Estimates, from a fitted model

Ce3 Li4 Si4 displays an ML-estimated shear modulus of 33.0 GPa.